{"formula": "AlAgP2S6", "sg": "Fdd2, No. 43", "case": "S-site Br, in the growth that favours it most", "xc": "ML-r2SCAN with HSE06 band edges", "remark": "further charges may be stable", "E_form (EF at midgap) [eV]": 1.55}
{"formula": "MoRh2Se6", "sg": "P-6m2, No. 187", "case": "Se antisite on the Rh site, in the growth that favours it most", "xc": "ML-r2SCAN+rVV10 with HSE06 band edges", "remark": "further charges may be stable", "E_form (EF at midgap) [eV]": 1.76}
{"formula": "Be3Zn2Te5", "sg": "Cmc21, No. 36", "case": "H interstitial", "xc": "an ML model of the study of a defect (r2SCAN, against HSE06's band edges)", "remark": "further charges may be stable", "ΔEf of the defect at midgap under optimal growth conditions for its formation [eV]": 1.36}
{"formula": "Zn2Si2AsP3", "sg": "C2, No. 5", "case": "Si-site Ga, in the growth that favours it most", "xc": "ML-r2SCAN with HSE06 band edges", "remark": "further charges may be stable", "E_form (EF at midgap) [eV]": 0.08}
{"formula": "HfZr3O8", "sg": "I-42m", "case": "Ge on Hf's site, in the growth that favours it most", "xc": "ML-r2SCAN with HSE06 band edges", "remark": "further charges may be stable", "E_form (EF at midgap) [eV]": 0.93}
{"formula": "CdS", "sg": "P42/mnm, No. 136", "case": "missing S atom, in the growth that favours it most", "xc": "ML-r2SCAN+rVV10 with HSE06 band edges", "remark": "further charges may be stable", "E_form (EF at midgap) [eV]": 1.27}
{"formula": "SrLu2O4", "sg": "Fd-3m", "case": "O on Sr's site, in the growth that favours it most", "xc": "ML-r2SCAN+rVV10 with HSE06 band edges", "remark": "further charges may be stable", "E_form (EF at midgap) [eV]": 2.93}
{"formula": "GaAl4Sb5", "sg": "Imm2", "case": "interstitial Cu", "xc": "an ML model of the study of a defect (r2SCAN+rVV10, against HSE06's band edges)", "remark": "further charges may be stable", "ΔEf of the defect at midgap under optimal growth conditions for its formation [eV]": 1.40}
{"formula": "Mg2LiAsI2", "sg": "P-3m1, No. 164", "case": "H interstitial", "xc": "an ML model of the study of a defect (r2SCAN+rVV10, against HSE06's band edges)", "remark": "further charges may be stable", "ΔEf of the defect at midgap under optimal growth conditions for its formation [eV]": 1.60}
{"formula": "Sr3Ba3Sb2N2", "sg": "P63/mmc, No. 194", "case": "Sr-site Y, in the growth that favours it most", "xc": "ML-r2SCAN+rVV10 with HSE06 band edges", "remark": "further charges may be stable", "E_form (EF at midgap) [eV]": 0.51}
{"formula": "Sn2Zn2AsP3", "sg": "C2, No. 5", "case": "Sn-site Al, in the growth that favours it most", "xc": "ML-r2SCAN with HSE06 band edges", "remark": "further charges may be stable", "E_form (EF at midgap) [eV]": 0.10}
{"formula": "SnAg2BaSe4", "sg": "I222, No. 23", "case": "H interstitial, in the growth that favours it most", "xc": "ML-r2SCAN+rVV10 with HSE06 band edges", "remark": "further charges may be stable", "E_form (EF at midgap) [eV]": 1.33}
{"formula": "FeSi7H6", "sg": "P-43m, No. 215", "case": "Fe-site Co", "xc": "an ML model of the study of a defect (r2SCAN, against HSE06's band edges)", "remark": "further charges may be stable", "ΔEf of the defect at midgap under optimal growth conditions for its formation [eV]": 0.36}
{"formula": "B2CO5", "sg": "Cmc21, No. 36", "case": "missing B atom, in the growth that favours it most", "xc": "ML-r2SCAN with HSE06 band edges", "remark": "further charges may be stable", "E_form (EF at midgap) [eV]": 0.52}
{"formula": "CeO2", "sg": "Fm-3m", "case": "interstitial Sn, in the growth that favours it most", "xc": "ML-r2SCAN with HSE06 band edges", "remark": "further charges may be stable", "E_form (EF at midgap) [eV]": 2.70}
{"formula": "Ni2Al2O7", "sg": "C2/m", "case": "Zn on Al's site, in the growth that favours it most", "xc": "ML-r2SCAN+rVV10 with HSE06 band edges", "remark": "further charges may be stable", "E_form (EF at midgap) [eV]": 1.61}
{"formula": "V2YGdO8", "sg": "I-4m2, No. 119", "case": "Gd-site Al, in the growth that favours it most", "xc": "ML-r2SCAN with HSE06 band edges", "remark": "further charges may be stable", "E_form (EF at midgap) [eV]": 2.15}
{"formula": "ZnSiAsP", "sg": "I212121, No. 24", "case": "P-site N, in the growth that favours it most", "xc": "ML-r2SCAN with HSE06 band edges", "remark": "further charges may be stable", "E_form (EF at midgap) [eV]": 1.83}
{"formula": "Ca2NF", "sg": "Fd-3m", "case": "Ir on Ca's site, in the growth that favours it most", "xc": "ML-r2SCAN with HSE06 band edges", "remark": "further charges may be stable", "E_form (EF at midgap) [eV]": 2.59}
{"formula": "GeSi2As", "sg": "P-3m1, No. 164", "case": "Ge-site Cu", "xc": "an ML model of the study of a defect (r2SCAN+rVV10, against HSE06's band edges)", "remark": "further charges may be stable", "ΔEf of the defect at midgap under optimal growth conditions for its formation [eV]": 1.47}
{"formula": "RuZn3O5", "sg": "Pnma, No. 62", "case": "missing O atom, in the growth that favours it most", "xc": "ML-r2SCAN with HSE06 band edges", "remark": "further charges may be stable", "E_form (EF at midgap) [eV]": 1.58}
{"formula": "YNaS2", "sg": "R-3m, No. 166", "case": "S interstitial, in the growth that favours it most", "xc": "ML-r2SCAN+rVV10 with HSE06 band edges", "remark": "further charges may be stable", "E_form (EF at midgap) [eV]": 1.64}
{"formula": "Ba3(BO3)As", "sg": "P63/mmc", "case": "As vacancy, in the growth that favours it most", "xc": "ML-r2SCAN with HSE06 band edges", "remark": "further charges may be stable", "E_form (EF at midgap) [eV]": 0.45}
{"formula": "Ga4MgSe7", "sg": "Imm2, No. 44", "case": "Ga antisite on the Mg site, in the growth that favours it most", "xc": "ML-r2SCAN+rVV10 with HSE06 band edges", "remark": "further charges may be stable", "E_form (EF at midgap) [eV]": -0.21}
{"formula": "AlHgMgCuTe4", "sg": "I-4, No. 82", "case": "H interstitial, in the growth that favours it most", "xc": "ML-r2SCAN+rVV10 with HSE06 band edges", "remark": "further charges may be stable", "E_form (EF at midgap) [eV]": 1.78}
{"formula": "Be4PoTe3", "sg": "P-43m, No. 215", "case": "H interstitial", "xc": "an ML model of the study of a defect (r2SCAN+rVV10, against HSE06's band edges)", "remark": "further charges may be stable", "ΔEf of the defect at midgap under optimal growth conditions for its formation [eV]": 1.64}
{"formula": "Nb2RuO6", "sg": "R3, No. 146", "case": "O interstitial, in the growth that favours it most", "xc": "ML-r2SCAN with HSE06 band edges", "remark": "further charges may be stable", "E_form (EF at midgap) [eV]": 1.73}
{"formula": "Al2La2SrO7", "sg": "I4/mmm, No. 139", "case": "La-site Zr, in the growth that favours it most", "xc": "ML-r2SCAN with HSE06 band edges", "remark": "further charges may be stable", "E_form (EF at midgap) [eV]": -0.03}
{"formula": "Mg2GeO4", "sg": "C2/m", "case": "Ca on Mg's site, in the growth that favours it most", "xc": "ML-r2SCAN with HSE06 band edges", "remark": "further charges may be stable", "E_form (EF at midgap) [eV]": 1.07}
{"formula": "Cu2BaGeSe4", "sg": "P3121, No. 152", "case": "H interstitial, in the growth that favours it most", "xc": "ML-r2SCAN+rVV10 with HSE06 band edges", "remark": "further charges may be stable", "E_form (EF at midgap) [eV]": 1.70}
{"formula": "MoCu2S4", "sg": "P-42m, No. 111", "case": "S-site P, in the growth that favours it most", "xc": "ML-r2SCAN+rVV10 with HSE06 band edges", "remark": "further charges may be stable", "E_form (EF at midgap) [eV]": 2.17}
{"formula": "LaKSiSe4", "sg": "P21, No. 4", "case": "Si-site P", "xc": "an ML model of the study of a defect (r2SCAN+rVV10, against HSE06's band edges, with one trapped carrier's self-interaction removed)", "remark": "further charges may be stable", "ΔEf of the defect at midgap under optimal growth conditions for its formation [eV]": 0.74}